1. Er2Ga2Zn(101) surface [#71]: ML-r2SCAN meta-GGA work function Φ 3.50 eV
2. Ca2Fe27LaY4Zr2(001) surface [#38]: ML-r2SCAN meta-GGA work function Φ 2.93 eV
3. Zr5TaRh6 [C2/m], (001) surface: ML-r2SCAN meta-GGA work function Φ 3.76 eV
4. BaPd2P2 [I-42m], (110) surface: ML-r²SCAN+rVV10 work function Φ 3.38 eV
5. Co3Ni2Si(10-12) surface [#194]: ML-r2SCAN meta-GGA work function Φ 4.53 eV
6. Al2Ga2Pt(10-11) surface [#164]: ML-r2SCAN meta-GGA work function Φ 4.28 eV
7. VPd [Cmmm], (111) surface: ML-r2SCAN meta-GGA work function Φ 4.42 eV
8. CuPt3Sc2(10-10) surface [#191]: ML-r2SCAN meta-GGA work function Φ 4.15 eV